interface of AlₓGa₁₋ₓP (x = 0.5) with In₀.₁₈₇₅Ga₀.₈₁₂₅As₀.₄₃₇₅P₀.₅₆₂₅, (001) orientation, at the in-plane lattice constant of GaAs by ML-HSE06 with spin–orbit coupling (remark: this method failed a lab check) → CBM of In₀.₁₈₇₅Ga₀.₈₁₂₅As₀.₄₃₇₅P₀.₅₆₂₅ relative to Al₀.₅Ga₀.₅P 0.23 eV